Crystal & Functional & Valence offset (film less substrate) [eV] \\
\hline
cubic KBr(100)/monoclinic Cu2SiSe3(010) interface, coincidence cell 2 & ML-r2SCAN+rVV10 with HSE06 band edges & -2.0 \\